# ML estimates for possibly hypothetical materials

At the ML-DFT-r2SCAN level, HfLu on top of SiO₂ (remark: a learned potential made the glass) shows an ideal work of separation with unrelaxed surfaces of 3.28 J m-2.

At the ML-r2SCAN+rVV10 level, AtBr₅La₂ (#2) shows a shear modulus μ of 9.9 GPa.

At the ML-r2SCAN+U, with HSE06's ε∞ level, Mn2Nb2V2Ni5O18 (Pm) shows an ε(0) of 16.1.

At the ML-DFT-PBEsol level, RuCu15Si8 (F-43m) shows a bulk modulus B of 164 GPa.

According to ML-DFT-r2SCAN, Be₂OSe (#112) has an isotropic average of the lattice thermal conductivity tensor at 300 K without isotopic disorder (phonon Boltzmann equation, r2SCAN meta-GGA) of 61 W/m·K.

At the ML-DFT-HSE06 level, As₄CaCdSi₂ (#82) shows an E_form of -0.35 eV/atom.

At the ML-DFT-HSE06 level, RbNpNi3Bi6AuS15 (P-1) shows a predicted bandgap of 1.35 eV.

At the ML-r2SCAN+rVV10 level, K2ZnS2 (Ibam) (remark: without LO-TO splitting) shows a highest Γ-point phonon frequency of 303 cm⁻¹.

At the ML-r2SCAN+rVV10 level, AmBr₃ (#148) shows an E_form of -1.81 eV/atom.

According to ML-DD-RSH-CAM, Sn on In's site in CuIn3P2Te2 (P-4m2) (remark: further charges may be stable) has a (1+/0) thermodynamic transition level above the valence band edge of 0.93 eV.

According to ML-DFT-r2SCAN, Al₂Sc₅ (#166) has a plasma frequency of 2.22 eV.

According to ML-r2SCAN+rVV10, a cubic SrHg(110)/hexagonal MoTe₂(0001) stack (remark: this method failed a lab check) has a separation work of 0.72 J m-2.

At the ML-r2SCAN+rVV10 with HSE06 band edges level, a hexagonal Ti(0001) contact on cubic ErAuSn(100) (remark: this method failed a lab check; 4f levels left out) shows an n-type Schottky barrier height of 0.21 eV.

According to ML-DFT-r2SCAN, a (1 1 0)-oriented surface of As₆Cr₇O₂₄ (#2) has an ionisation energy of 5.64 eV.

According to ML-DFT-r2SCAN, AgRbTe (#198) has an electronic contribution to the dielectric constant from r2SCAN of 5.86.

According to ML-r2SCAN+rVV10, a β-W(110)/hexagonal WSe₂(0001) stack (remark: this method failed a lab check) has a separation work of 1.39 J m-2.